Estimated by a model fitted to DFT

Compound & Method & Remark & Work of separation [J/m²] \\
\hline
YP(100)/LaMg(110) interface & ML-estimated r²SCAN+rVV10 & - & 1.39 \\
NiAl(110)/δ-NbN(100) interface & ML-estimated r²SCAN+rVV10 & - & 2.02 \\
Zr3AlN(010)/InGaO3(0001) interface & ML-estimated r²SCAN+rVV10 & this method failed a lab check: work of separation & 3.92 \\
P63/mmc Tb(10-10) on Fm-3m LaMg3(100) & ML-estimated r²SCAN+rVV10 & - & 1.92 \\
P63/mmc Co(10-11) on Pm-3m TiRu(100) & ML-estimated r²SCAN+rVV10 & - & 4.78 \\
Pt(111) on Ti-ended Ti2SnC(0001) (211 MAX structure) & ML-estimated r²SCAN+rVV10 & this method has passed no lab check, and failed one on pairs that react & 6.09 \\
fcc Co(111)/V6C5(0001) interface & ML-estimated r²SCAN+rVV10 & - & 5.02 \\
Ru(10-11)/ScGe2(010) interface & ML-estimated r²SCAN+rVV10 & - & 4.47 \\
Sr3SiO(100)/Ba3W2O9(01-12) interface & ML-estimated r²SCAN+rVV10 & - & 0.76 \\
ScNi2(111)/Pt3Te4(0001) interface & ML-estimated r²SCAN+rVV10 & - & 2.1 \\
Dy(10-10)/CaO(100) interface & ML-estimated r²SCAN+rVV10 & this method failed a lab check: work of separation & 0.95 \\
Pd4S(100)/Re(10-11) interface & ML-estimated r²SCAN+rVV10 & - & 5.08 \\
Pm-3m RuAl(100) on P-3m1 CaMg2As2(10-11) & ML-estimated r²SCAN+rVV10 & this method failed a lab check: work of separation & 2.61 \\
Pm-3m Cu3Au(110) on Pm-3m PrMg(100) & ML-estimated r²SCAN+rVV10 & - & 2.67 \\
P21/c LaTaO4(001) on R-3c IrF3(01-12) & ML-estimated r²SCAN+rVV10 & - & 1.34 \\
ThNi2(0001)/Ir2P(111) interface & ML-estimated r²SCAN+rVV10 & - & 5.27 \\